formula; functional; remark; Young's modulus [GPa]
amorphous As7Te52Se41; ML-r2SCAN+rVV10; a learned potential made the glass; 16.8